Rough figures, taken from calculations and perturbed at random

Task: estimate the approximate HSE06 result for the Sc_Al-Vac_Al complex in wurtzite aluminum nitride (space group P63mc) (remark: Sc_Al–v_Al can rearrange into a lower defect; v_Al can rearrange into a lower defect).
Answer: binding energy (positive if they attract) (Sc_Al(0) + v_Al(+1) → Sc_Al–v_Al(+1)) -0.27 eV

Task: estimate the approximate HSE06 result for the Al_Hf-Ca_Hf complex in m-hafnium oxide (remark: the host may rearrange around Al_Hf–Ca_Hf(-1)).
Answer: transition level above valence band (-1/-3) 1.79 eV

Q: What does approximate HSE06 give for La on Hf's site next to Sr on Hf's site in HfZrO4 (space group Pc) (an ordered alloy) (remark: the host may rearrange around La_Hf–Sr_Hf(-1))?
A: The transition level above valence band (-1/-3) is 1.94 eV.

Q: What does approximate r2SCAN give for Sb migration by the vacancy mechanism in SiC (space group P63mc) (4H, on Si's site, paired with a vacancy of Si, charge +1, unpaired electrons: 2)?
A: The migration barrier (within the (0 0 1) plane) is 5.57 eV.

Task: estimate the approximate HSE06 result for the C_O-N_O complex in monoclinic zirconia (space group P21/c) (remark: a level of C_O–N_O may be missing).
Answer: transition level above valence band (+3/+2) 2.71 eV

Q: What does approximate HSE06 give for Al vacancy in θ-Al2O3 (space group C2/m) (remark: v_Al(+2) can rearrange into a lower defect; the host may rearrange around v_Al(+2); the host may rearrange around v_Al(+1))?
A: The transition level below conduction band (+2/+1) is 6.52 eV.

Q: What does approximate HSE06 give for the Ge_Ga-Zn_Ga complex in monoclinic gallium oxide?
A: The binding energy (positive if they attract) (Ge_Ga(+1) + Zn_Ga(0) → Ge_Ga–Zn_Ga(+1)) is 0.29 eV.

Q: What does approximate HSE06 give for the Ge_La-Vac_O complex in hexagonal lanthanum oxide?
A: The transition level above valence band (+1/-1) is 4.31 eV.

Q: What does approximate HSE06 give for cobalt diffusing interstitially in zircon-type ZrSiO4 (space group I41/amd) (q = +3) (remark: At the highest saddle the closed shell isn't the lowest electronic state; If the spin changes on the way, to 4 unpaired electrons, the barrier in r2SCAN could be as low as 1.07 eV; If the spin changes on the way, to 4 unpaired electrons, the barrier in HSE06 could be as low as 0.86 eV; If the spin changes on the way, to 2 unpaired electrons, the barrier in r2SCAN in the smaller cell could be as low as 1.23 eV)?
A: The migration barrier (along [0 0 1]) is 2.22 eV.

Q: What does approximate HSE06 give for titanium diffusing interstitially in rhombohedral lithium tantalate (space group R3c) (q = +4)?
A: The migration barrier (in all three dimensions) is 3.28 eV.

Task: estimate the approximate r2SCAN result for He migration by the interstitial mechanism in ZnS (space group F-43m) (zinc-blende, charge 0).
Answer: migration barrier (in all three dimensions) 1.08 eV

Task: estimate the approximate HSE06 result for the Na_Sr-Na_Sr complex in tetragonal strontium titanate (remark: sensitive to the host's soft mode; the perfect host can distort, which the reference lacks).
Answer: binding energy (positive if they attract) (Fermi level at the conduction band's bottom) 0.17 eV

Task: estimate the approximate HSE06 result for the Al_Ga-C_Ga complex in wurtzite gallium nitride.
Answer: binding energy (positive if they attract) (Al_Ga(0) + C_Ga(+2) → Al_Ga–C_Ga(+2)) -0.13 eV

Q: What does approximate HSE06 give for the Se_As-Si_Ga complex in zinc-blende gallium arsenide (space group F-43m)?
A: The binding energy (positive if they attract) (Fermi level at the conduction band's bottom) is 0.49 eV.

Q: What does approximate r2SCAN give for antimony diffusing interstitially in anatase titanium dioxide (space group I41/amd) (q = +5) (remark: In r2SCAN a form with the displaced host atom further from the guest, or the host further rearranged, lies up to 0.4 eV below the lowest compact form)?
A: The migration barrier (in all three dimensions) is 2.21 eV.

Task: estimate the approximate HSE06 result for the O_P-Vac_Ga complex in zinc-blende gallium phosphide (space group F-43m).
Answer: transition level above valence band (0/-1) 0.9 eV

Task: estimate the approximate r2SCAN result for Ag migration by the vacancy mechanism in Rh (space group Fm-3m) (fcc, on Rh's site, paired with a vacancy of Rh).
Answer: migration barrier (in all three dimensions) 1.72 eV

Q: What does approximate HSE06 give for Mg on Zn's site next to Na on Zn's site in wurtzite ZnO (space group P63mc) (remark: a level of Mg_Zn–Na_Zn(0) may be missing; a level of Na_Zn may be missing)?
A: The binding energy (positive if they attract) (Mg_Zn(0) + Na_Zn(-1) + h⁺ → Mg_Zn–Na_Zn(0)) is -0.26 eV.

Task: estimate the approximate HSE06 result for the Vac_Ge-H_i complex in diamond-cubic germanium (space group Fd-3m).
Answer: transition level above valence band (-2/-3) 0.11 eV

Task: estimate the approximate r2SCAN result for copper diffusing interstitially in fluorite-type calcium fluoride (space group Fm-3m) (q = +2, unpaired electrons: 1).
Answer: migration barrier (in all three dimensions) 1.87 eV

Task: estimate the approximate HSE06 result for Se on Si's site next to Se on Si's site in diamond cubic Si (space group Fd-3m).
Answer: binding energy (positive if they attract) (Fermi level at the conduction band's bottom) 1.43 eV

Task: estimate the approximate HSE06 result for the Cl_Te-Vac_Te complex in zinc-blende ZnTe (remark: Cl_Te–v_Te(0) can rearrange into a lower defect; the host may rearrange around Cl_Te–v_Te(0); v_Te can rearrange into a lower defect).
Answer: binding energy (positive if they attract) (between neutral defects) 0.8 eV

Task: estimate the approximate HSE06 result for the N_O-Vac_In complex in monoclinic IGZO (space group P2/m) (modeled as an ordered alloy) (remark: the host may rearrange around v_In(0)).
Answer: binding energy (positive if they attract) (N_O(0) + v_In(0) → N_O–v_In(0)) 2.97 eV

Task: estimate the approximate HSE06 result for the Hf_Si-Mg_Si complex in alpha-quartz silica (remark: the host may rearrange around Hf_Si–Mg_Si(0)).
Answer: transition level above valence band (0/-1) 3.1 eV

Q: What does approximate HSE06 give for N on Se's site next to a vacancy of W in 2H-WSe2 (space group P63/mmc) (remark: N_Se–v_W(0) is lower with its parts further apart)?
A: The transition level above valence band (0/-1) is 0.46 eV.